Estimates, from a fitted model

For each compound: ML-estimated static relative permittivity; ML-estimated volume per atom [Å^3]; ML-estimated room-temperature thermal conductivity [W/mK]; ML-estimated energy of formation [eV/atom]; ML-estimated characteristic Debye temperature [K]
NaHg$_{2}$NO$_{5}$: 10.1, 14.06, 1.10, -0.68, 180
Ba$_{2}$V$_{3}$NdO$_{11}$: 11.6, 15.74, 1.70, -3.0, 320
Ba$_{4}$KNb$_{3}$O$_{12}$: 47.1, 15.44, 1.48, -3.1, 370
CaSiS$_{6}$Te: 12.5, 23.8, 1.17, -0.8, 250
TmClO$_{3}$: 9.7, 14.91, 2.04, -1.6, 270
KHgCl$_{3}$(H$_{2}$O)$_{2}$: 7.3, 16.79, 0.66, -1.1, 170
Ba4PrBi3O10: 33.1, 18.94, 0.82, -2.4, 250
Pb$_{0.2}$Ca$_{0.8}$WO$_{4}$: 14.8, 13.22, 2.12, -2.6, 310
O$_{11}$V$_{2}$Zr$_{3}$: 19.7, 12.64, 4.79, -3.2, 490
Ir$_{0.22}$Pb$_{0.78}$O$_{2}$: 27.9, 13.73, 2.42, -1.0, 260
Rb$_{3}$NiO$_{2}$: 8.8, 24.1, 1.15, -1.2, 180
CrGaP$_{3}$: 18.1, 16.50, 5.7, -0.39, 430
PbSn$_{0.28}$Ti$_{0.72}$O$_{3}$: 348, 13.11, 1.51, -2.3, 300
Sn$_{3}$H$_{4}$Se$_{3}$O$_{14}$: 8.7, 12.61, 2.43, -1.3, 300
YSb$_{2}$IO$_{4}$: 22.5, 17.82, 1.64, -2.1, 300
K7LuC7O16: 5.6, 15.17, 1.53, -1.9, 300
Mn$_{4}$B$_{6}$TeO$_{12}$: 8.5, 10.36, 7.2, -2.4, 620
CsRbN$_{2}$O$_{6}$: 4.78, 17.62, 0.96, -1.0, 190
orthorhombic Sn$_{0.9471}$Zr$_{0.0499}$Se (space group Pnma, No. 62): 37.7, 26.7, 1.19, -0.50, 190
Ba$_{2}$Y$_{2}$MgSe$_{3}$O$_{9}$: 11.5, 15.95, 1.43, -2.6, 340
CsNi2I4Br: 6.6, 34.4, 0.68, -0.72, 110
Sr$_{5}$Ta$_{2}$Ag$_{9}$Sb$_{5}$S$_{27}$: 20.9, 23.4, 0.384, -0.78, 200
NdTiNbO$_{6}$: 34.7, 12.72, 2.06, -3.3, 470
Ba$_{3}$BTa$_{3}$O$_{12}$: 28.2, 14.08, 1.41, -3.2, 360